{"compound": "amorphous Si73Al18Ta9 oxide", "method": "ML-r2SCAN meta-GGA", "remark": "a learned potential made the glass", "formation energy E_f [eV/atom]": -2.93}
{"compound": "a-Te-Se-As-Si (23 at.% Se, 13 at.% As and 5 at.% Si, balance Te)", "method": "ML-r2SCAN+D3", "remark": "a learned potential made the glass", "formation energy E_f [eV/atom]": 0.04}
{"compound": "a-S-As-Ge (28 at.% As and 28 at.% Ge, balance S)", "method": "ML-r2SCAN+D3", "remark": "a learned potential made the glass", "formation energy E_f [eV/atom]": -0.12}
{"compound": "amorphous silicon titanium yttrium oxide (Si₀.₆₅Ti₀.₂₉Y₀.₀₆O₁.₉₇)", "method": "ML-r2SCAN meta-GGA", "remark": "a learned potential made the glass", "formation energy E_f [eV/atom]": -3.01}
{"compound": "a-Se-Te-Sb-Si (39 at.% Te, 6 at.% Sb and 3 at.% Si, balance Se)", "method": "ML-r2SCAN+D3", "remark": "a learned potential made the glass", "formation energy E_f [eV/atom]": 0.02}
{"compound": "a-Se-Ge-Sb (17 at.% Ge and 11 at.% Sb, balance Se)", "method": "ML-r2SCAN+D3", "remark": "a learned potential made the glass", "formation energy E_f [eV/atom]": -0.13}
{"compound": "amorphous silicon aluminum lanthanum oxide (Si₀.₆₉Al₀.₁₉La₀.₁₂O₁.₈₄₅)", "method": "ML-r2SCAN meta-GGA", "remark": "a learned potential made the glass", "formation energy E_f [eV/atom]": -3.05}
{"compound": "a-S-As-Sb (42 at.% As and 11 at.% Sb, balance S)", "method": "ML-r2SCAN+D3", "remark": "a learned potential made the glass", "formation energy E_f [eV/atom]": -0.05}
{"compound": "amorphous Ga43Se40S17", "method": "ML-r2SCAN+D3", "remark": "a learned potential made the glass", "formation energy E_f [eV/atom]": -0.67}
{"compound": "amorphous silicon yttrium oxide (Si₀.₆₇Y₀.₃₃O₁.₈₃₅)", "method": "ML-r2SCAN meta-GGA", "remark": "a learned potential made the glass", "formation energy E_f [eV/atom]": -3.20}
{"compound": "a-Se-Si-Ge (21 at.% Si and 11 at.% Ge, balance Se)", "method": "ML-r2SCAN+D3", "remark": "a learned potential made the glass", "formation energy E_f [eV/atom]": -0.31}
{"compound": "amorphous silicon aluminum titanium oxide (Si₀.₅₁Al₀.₃₅Ti₀.₁₄O₁.₈₂₅)", "method": "ML-r2SCAN meta-GGA", "remark": "a learned potential made the glass", "formation energy E_f [eV/atom]": -3.00}
{"compound": "a-SiScMgAlON (24 at.% Si, 8.1 at.% Sc, 3.5 at.% Mg, 3.1 at.% Al, 47.2 at.% O and 14.1 at.% N)", "method": "ML-r2SCAN meta-GGA", "remark": "a learned potential made the glass", "formation energy E_f [eV/atom]": -2.61}
{"compound": "a-Te-Se-Sb (23 at.% Se and 8 at.% Sb, balance Te)", "method": "ML-r2SCAN+D3", "remark": "a learned potential made the glass", "formation energy E_f [eV/atom]": 0.07}
{"compound": "amorphous strontium silicon yttrium oxide (Sr₀.₄₁Si₀.₃₆Y₀.₂₃O₁.₄₇₅)", "method": "ML-r2SCAN meta-GGA", "remark": "a learned potential made the glass", "formation energy E_f [eV/atom]": -3.32}
{"compound": "amorphous Y42Si42Ta16 oxynitride with 22% N", "method": "ML-r2SCAN meta-GGA", "remark": "a learned potential made the glass", "formation energy E_f [eV/atom]": -2.85}